Values estimated by a neural network for materials that may not exist:

ML-r2SCAN meta-GGA predicts that a-Hf73Ni27 (remark: a learned potential made the glass) has a mass density (ρ) of 13.20 g/cm^3.